formula, symmetry, case, method, formation enthalpy [eV]
intermetallic MgFeGa, Pnma, "neutral Mg vacancy, Mg-rich", ML-r2SCAN, 1.51
GaGePSi, R3m, "neutral Ga vacancy, Ga-rich", ML-r2SCAN, 3.40
intermetallic Sc3TiCo2, Fd-3m, "neutral Co vacancy, Co-rich", ML-r2SCAN, 1.14
YRuAl5, P4/mmm, "neutral Al vacancy, Al-rich", ML-r2SCAN, 2.02
uranium oxide (U6O), P-31c, "neutral U vacancy, U-rich", ML-r2SCAN, 1.94
intermetallic HfTiRh2Bi2, Pm, "neutral Rh vacancy, Rh-rich", ML-r2SCAN, 2.39
strontium indium oxide (Sr11In6O3), I4/mcm, "neutral In vacancy, In-rich", ML-r2SCAN, 1.80
Bi3GaO18Si6, P3, "neutral Bi vacancy, Bi-rich", ML-r2SCAN, 7.64
Be20Ge9Si3, I4/mcm, "neutral Be vacancy, Be-rich", ML-r2SCAN, -0.46
lanthanum osmium chloride (LaOsCl), P-3m1, "neutral Os vacancy, Os-rich", ML-r²SCAN+rVV10, 1.53
Pb2BiIr3O11, Pn-3, "neutral O vacancy, O-rich", ML-r2SCAN, 0.38
LaPrCoPb, F-43m, "neutral Pr vacancy, Pr-rich", ML-r2SCAN, 1.29